| Crystal | Space group | Theory | net magnetization [μB/atom] |
|---|---|---|---|
| GaSi<sub>11</sub>N | Cmcm | ML-DFT (r2SCAN) | 0.000 |